Estimated by a model fitted to DFT

Calculations on Y(0001)/FeSi-structured RhSi(110) with surrogate r²SCAN+rVV10 (remark: this method has passed no lab check, and failed one on pairs that react) yield a separation work of 3.48 J m⁻².

With surrogate r²SCAN+rVV10, we obtain for Sn(110)/YCuS2(001) (remark: this method failed a lab check: work of separation) an ideal work of separation (W_sep) of 0.54 J m⁻².

Calculations on V3Si(110)/ThSe2(100) with surrogate r²SCAN+rVV10 (remark: this method failed a lab check: work of separation) yield an ideal work of separation (W_sep) of 2.22 J m⁻².

Calculations on ZrSi(010)/PdCoO2(0001) with surrogate r²SCAN+rVV10 yield an ideal work of separation (W_sep) of 4.88 J m⁻².

Calculations on Rh(110)/Zr5Te4(110) with surrogate r²SCAN+rVV10 yield an ideal work of separation (W_sep) of 2.85 J m⁻².

Calculations on Sb(0001)/Cu3Au(100) with surrogate r²SCAN+rVV10 yield an ideal work of separation (W_sep) of 1.47 J m⁻².

With surrogate r²SCAN+rVV10, we obtain for NbSe2(0001)/δ-NbN(100) an ideal work of separation (W_sep) of 1.7 J m⁻².

With surrogate r²SCAN+rVV10, we obtain for CsPbCl3(100)/BaTe3(001) an ideal work of separation (W_sep) of 0.23 J m⁻².

Calculations on FeCo(110)/SnS2(0001) with surrogate r²SCAN+rVV10 (remark: this method failed a lab check: work of separation) yield an ideal work of separation (W_sep) of 2.33 J m⁻².

Calculations on Pd3B(001)/LaSn3(110) with surrogate r²SCAN+rVV10 yield an ideal work of separation (W_sep) of 2.24 J m⁻².

Calculations on Pt(110)/ZrGe2(021) with surrogate r²SCAN+rVV10 yield an ideal work of separation (W_sep) of 4.11 J m⁻².

With surrogate r²SCAN+rVV10, we obtain for RuAl(110)/monoclinic tungsten trioxide-structured WO3(001) (remark: this method failed a lab check: a work of adhesion's change between two substrates) a separation work of 1.13 J m⁻².

With surrogate r²SCAN+rVV10, we obtain for BeAl2O4(010)/B(10-11) an ideal work of separation (W_sep) of 1.7 J m⁻².

With surrogate r²SCAN+rVV10, we obtain for AcH2(111)/TmIn3(111) an ideal work of separation (W_sep) of 1.37 J m⁻².

Calculations on TmTl(100)/HfN(100) with surrogate r²SCAN+rVV10 yield an ideal work of separation (W_sep) of 2.24 J m⁻².

With surrogate r²SCAN+rVV10, we obtain for Cmcm ZrTe5(010) on P-3m1 CaI2(0001) (remark: this method failed a lab check: work of separation) an ideal work of separation (W_sep) of 0.17 J m⁻².

With surrogate r²SCAN+rVV10, we obtain for ZrPtGe(100)/TaSi2(10-10) an ideal work of separation (W_sep) of 4 J m⁻².

With surrogate r²SCAN+rVV10, we obtain for TbAs(100)/MgF2(100) (remark: this method failed a lab check: work of separation) an ideal work of separation (W_sep) of 0.51 J m⁻².

Calculations on Ti2AlN(0001)/GaAs(111)A with surrogate r²SCAN+rVV10 (remark: this method failed a lab check: work of separation) yield an ideal work of separation (W_sep) of 3.17 J m⁻².

Calculations on Cd(0001)/fluorite-structured NiSi2(110) with surrogate r²SCAN+rVV10 (remark: this method has passed no lab check, and failed one on pairs that react) yield a separation work of 1.26 J m⁻².

Calculations on Ta2Se3(10-1)/MgCu2(110) with surrogate r²SCAN+rVV10 yield an ideal work of separation (W_sep) of 1.21 J m⁻².

With surrogate r²SCAN+rVV10, we obtain for P63/mmc Mg(0001) on P-6m2 WC(11-20) an ideal work of separation (W_sep) of 2.54 J m⁻².

With surrogate r²SCAN+rVV10, we obtain for NbP(001)/NiS(11-20) an ideal work of separation (W_sep) of 3.22 J m⁻².

Calculations on ZrH2(101)/MgAl2Se4(0001) with surrogate r²SCAN+rVV10 (remark: this method failed a lab check: work of separation) yield an ideal work of separation (W_sep) of 0.3 J m⁻².

With surrogate r²SCAN+rVV10, we obtain for ZrNi3(10-10)/TiAlN2(001) [rock salt (100)] an ideal work of separation (W_sep) of 3.43 J m⁻².

With surrogate r²SCAN+rVV10, we obtain for YTaO4(010)/Ge(110) an ideal work of separation (W_sep) of 0.44 J m⁻².

With surrogate r²SCAN+rVV10, we obtain for R-3m Sb(0001) on R-3 MgTiO3(0001) (remark: this method failed a lab check: work of separation) an ideal work of separation (W_sep) of 0.36 J m⁻².

Calculations on CrB(111)/MgSiN2(100) with surrogate r²SCAN+rVV10 (remark: this method failed a lab check: work of separation) yield an ideal work of separation (W_sep) of 2.49 J m⁻².

Calculations on HfSi(210)/TiB2(0001) with surrogate r²SCAN+rVV10 yield an ideal work of separation (W_sep) of 4.26 J m⁻².

With surrogate r²SCAN+rVV10, we obtain for NiSb(10-10)/ScAlN2(100) [wurtzite (11-20)] (remark: this method failed a lab check: work of separation) an ideal work of separation (W_sep) of 0.87 J m⁻².

With surrogate r²SCAN+rVV10, we obtain for Na(100)/LiH(100) (remark: this method failed a lab check: work of separation) an ideal work of separation (W_sep) of 0.18 J m⁻².

Calculations on Ti5Al2C3(0001)/fcc Co(111) with surrogate r²SCAN+rVV10 yield an ideal work of separation (W_sep) of 5.04 J m⁻².